Approximate values from a learned model for materials that may not exist (not first-principles results):

* ErTaGe [P4/nmm], (001) face: an ML model of the study of adsorption in HSE06+D4 (starting from r2SCAN+rVV10's structures) adsorption energy of sulfur from HSE06 with the D4 dispersion correction -2.81 eV
* a-Si0.75Mg0.19Al0.06O1.78: ML-DFT-r2SCAN (remark: a learned potential made the glass) dielectric constant κ (static) 5.01
* orthorhombic Sr2In2O5 (100) on pyrochlore Ca2Ta2O7 (110): ML-r2SCAN+rVV10 with HSE06 band edges valence-band edge of the film above that of the substrate 0.33 eV
* tetragonal Ba2OTe (001) on cubic Ag3PO4 (110): ML-r2SCAN+rVV10 with HSE06 band edges valence-band edge of the film above that of the substrate 0.81 eV
* AgC3N2H6S [P-1], Ge on N's site: ML-DFT-HSE06 (remark: further charges may be stable) (1+/0) charge transition level above the VBM 1.35 eV
* In0.5Ga0.5As0.5625P0.4375/InP interface grown on InP(001): ML-HSE06+SOC (remark: this method failed a lab check) conduction-band edge of the second layer above that of the first layer 0.09 eV
* CdRh4O7 [C2/c]: ML-DD-RSH-CAM with spin-orbit coupling estimated energy band gap 2.53 eV
* AuScS2 [Ibam]: ML-r2SCAN+rVV10 average electron effective mass 0.41 m_e